* glassy silicon niobium oxynitride (Nb/(Si+Nb) = 0.43, N/(N+O) = 0.45): ML-r²SCAN+rVV10 (remark: a learned potential made the glass) density 3.87 g/cm³